compound, space group, system, functional, remark, donor level (+1/0) above E_v [eV]
CaBi2O4, Cm, La on Ca's site, ML-r2SCAN with HSE06 band edges, further charges may be stable, 2.61
HgMg3Se4, Pmn21, Se on Hg's site, ML-r2SCAN+rVV10 with HSE06 band edges, further charges may be stable, 0.68
Ca2BaAs2, #164, vanadium replacing calcium, ML-DFT-HSE06, further charges may be stable, 1.04
ZnMg3O4, #8, iron replacing zinc, ML-r2SCAN with HSE06 band edges, further charges may be stable, 3.15